Q: What does ML-r2SCAN+rVV10 give for CaBr$_{2}$·H$_{2}$O in #62?
A: The hole effective mass m$_{p}$* is 1.72 m0.